ML estimates for materials that may not exist

When Ge9H15N3O6Mo (P-1, triclinic) is calculated with ML-r2SCAN+rVV10, the hole mass (along c) is 4.0 m_e.

We ran ML-r2SCAN+rVV10 on TlBrF3 (C2/m, monoclinic) and found that its hole mass (along c) is 1.90 m_e.

When GeTe2MoSe7 (P3, trigonal) is calculated with ML-r2SCAN+rVV10, the hole mass (along c) is 2.43 m_e.

When WTh2Se2S4 (P-6m2, hexagonal) is calculated with ML-r2SCAN+rVV10, the hole mass (along c) is 1.05 m_e.

When MgLa4Al4IrO15 (Cmmm) is calculated with ML-r2SCAN, the hole mass (along c) is 3.7 m_e.

When Sr3Cu2W5I2O16 (P-1, triclinic) is calculated with ML-r2SCAN+U, the hole mass (along c) is 5.9 m_e.

When KAlPo2 (I4/mcm) is calculated with ML-r2SCAN+rVV10, the hole mass (along c) is 1.08 m_e.

We ran ML-r2SCAN on LiMg2IO6 (Pnnm, orthorhombic) and found that its hole mass (along c) is 6.0 m_e.

When Ni2In2O7 (I4_1/amd, tetragonal) is calculated with ML-r2SCAN+U, the hole mass (along c) is 2.73 m_e.

We ran ML-r2SCAN on AgAlSiS4 (I-4, tetragonal) and found that its hole mass (along c) is 3.3 m_e.

We ran ML-r2SCAN+rVV10 on Pu2NbAs4O12F9 (Pc) and found that its hole mass (along c) is 13.6 m_e.

When Li2S2O7 (Pnma, orthorhombic) is calculated with ML-r2SCAN, the hole mass (along c) is 10.2 m_e.

We ran ML-r2SCAN+U on PaCoSeO6 (P312, trigonal) and found that its hole mass (along c) is 3.7 m_e.

We ran ML-r2SCAN on CsHPO3F (P-1, triclinic) and found that its hole mass (along c) is 14.3 m_e.

We ran ML-r2SCAN on NdPO4 (I41/amd) and found that its hole mass (along c) is 5.6 m_e.

We ran ML-r2SCAN on PrMoN3 (Cmcm, orthorhombic) and found that its hole mass (along c) is 0.84 m_e.

When KTi2IO8 (Cmmm) is calculated with ML-r2SCAN, the hole mass (along c) is 3.2 m_e.

When Ba7H12Cl2 (P-6, hexagonal) is calculated with ML-r2SCAN, the hole mass (along c) is 2.17 m_e.

We ran ML-r2SCAN on In6FeSn2S14 (P3, trigonal) and found that its hole mass (along c) is 11.7 m_e.

We ran ML-r2SCAN on Ca2InS2(AsS4) (Cmc2_1, orthorhombic) and found that its hole mass (along c) is 1.69 m_e.

We ran ML-r2SCAN on AgBe2GaSe4 (I-42m) and found that its hole mass (along c) is 0.90 m_e.

We ran ML-r2SCAN on SrCa5P4 (P-3m1, trigonal) and found that its hole mass (along c) is 0.166 m_e.

When Li2Ba2V4O13 (I4/mmm, tetragonal) is calculated with ML-r2SCAN, the hole mass (along c) is 9.6 m_e.

We ran ML-r2SCAN on Cs4K2CuTi2O8 (P4_2/mnm, tetragonal) and found that its hole mass (along c) is 22.3 m_e.